Machine-learning estimates, not calculations

Formula, Space group, System, Method, Result
α-Al2O3, -, Li substituting for Al next to interstitial K, surrogate HSE06, binding energy (positive if they attract) (Li_Al(-1) + K_i(+1) → Li_Al–K_i(0)) 1.2 eV
4H-SiC, P63mc, Cr interstitial paired with a H_i interstitial, estimated HSE06, binding energy in the neutral charge state 2.79 eV
wurtzite BeO, -, P_O-V_O pair, surrogate HSE06, binding energy associated with P_O(+3) + v_O(+2) → P_O–v_O(+5) -2.19 eV
rutile TiO2, -, Sn at a site normally held by Ti directly beside the K_Ti substitutional defect, surrogate HSE06, binding energy (Fermi level at mid-gap) -0.08 eV
C, Fd-3m, nearest-neighbor pair of interstitial Na and Bi substituting for C, ML-estimated HSE06, binding energy at E_F = the valence band's top -0.81 eV
β-Ga2O3, -, complex of Ag on the Ga site and Sn replacing a Ga atom, surrogate HSE06, "binding energy, neutral complex from neutral partners 3.14 eV"
α-Ge, -, 1NN complex of the Co_i defect with Bi on the Ge sublattice, ML-estimated HSE06, binding energy at E_F = the conduction band's bottom -0.09 eV
"SiGe, ordered as zinc blende (the real alloy is random)", -, Cr interstitial paired with a H_i interstitial, ML-estimated HSE06, binding energy (positive if they attract) (Cr_i(+1) + H_i(0) → Cr_i–H_i(+1)) 1.43 eV
HfZrO4, Pc, "complex of an extra H atom between lattice sites and C on the Zr sublattice at nearest-neighbour separation, an ordered alloy", surrogate HSE06, binding energy associated with C_Zr(+1) + H_i(+1) → C_Zr–H_i(+2) 1.03 eV
monoclinic ZrO2, P21/c, Ga in place of one Zr atom next to a V_Zr vacancy, ML-HSE06, binding energy (positive if they attract) (Ga_Zr(-1) + v_Zr(0) → Ga_Zr–v_Zr(-1)) 0.65 eV
silicon, -, nearest-neighbour configuration of the Ge_Si substitutional defect and substitutional Pt on the Si site, ML-predicted HSE06, binding energy (Fermi level at the conduction band's bottom) 0.01 eV
monoclinic HfO2, -, V_Hf defect adjacent to one O atom in an interstitial position, estimated HSE06, binding energy (positive if they attract) (Fermi level at the host's own trapped hole's level) 0.66 eV
"In0.5Ga0.5As, with In and Ga in alternate (001) planes (the real alloy is mostly random)", -, Te substituting for As beside Be at an In site, ML-HSE06, binding energy with pair and constituents neutral 1.08 eV
alpha-quartz SiO2, P3221, Be on Si's site next to Ga on Si's site, ML-estimated HSE06, binding energy when E_F lies at the valence band's top 1.27 eV
"crystalline InGaZnO4, with Ga and Zn ordered in rows", -, "Zr substituting for Zn next to an extra, interstitial F atom", ML-estimated HSE06, binding energy (attraction positive) for Zr_Zn(+2) + F_i(0) → Zr_Zn–F_i(+2) 0.41 eV
quartz-type GeO2, -, Be on the Ge sublattice as a nearest neighbour of an extra Ge atom between lattice sites, estimated HSE06, binding energy for all-neutral constituents 7.32 eV
wurtzite GaN, P63mc, complex of the N vacancy and one Ni atom in an interstitial position at nearest-neighbour separation, ML-HSE06, binding energy (positive if they attract) (v_N(+1) + Ni_i(+2) → v_N–Ni_i(+3)) -0.3 eV
bixbyite In2O3, Ia-3, first-neighbour pair formed by the Ti_In substitutional defect and Si on the In sublattice, surrogate HSE06, binding energy associated with Si_In(+1) + Ti_In(+1) → Si_In–Ti_In(+2) -0.03 eV
C-type Y2O3, -, Ca at a site normally held by Y and In on the Y sublattice on neighbouring sites, estimated HSE06, binding energy for Ca_Y(+1) + In_Y(0) → Ca_Y–In_Y(+1) 0.41 eV
B1 MgO, -, Cd on Mg's site next to Ti on Mg's site, ML-HSE06, binding energy evaluated at the conduction band's bottom 0.26 eV
wurtzite AlN, -, vacancy left by a missing Al atom in the first coordination shell of Se on the N sublattice, ML-estimated HSE06, energy gain upon Se_N(+1) + v_Al(-3) → Se_N–v_Al(-2) 3.45 eV
"zircon, ZrSiO4", -, 1NN complex of one Ge atom in place of a host Zr atom with one Nb atom in place of a host Zr atom, ML-estimated HSE06, reaction energy gain for Ge_Zr(+1) + Nb_Zr(+1) → Ge_Zr–Nb_Zr(+2) -0.25 eV
rutile SnO2, -, nearest-neighbour configuration of F at a site normally held by O and the C-on-O substitution, estimated HSE06, "energy lowering upon pairing, C_O(+4) + F_O(+1) → C_O–F_O(+5) -1.06 eV"
rhombohedral LaAlO3, -, single B atom replacing La adjacent to one Mg atom in place of a host Al atom, ML-predicted HSE06, fixed-charge binding energy (q = -3) 0.1 eV